Na$_2$PdSe$_2$ (Immm, no. 71), at 300 K
functional: ML-r2SCAN+rVV10
isotopically pure lattice thermal conductivity: 3.3 W/(m K)

ScTiMn$_2$O$_7$ (P2$_1$/c, no. 14), at 300 K
functional: ML-r2SCAN+U
isotopically pure lattice thermal conductivity: 4.2 W/(m K)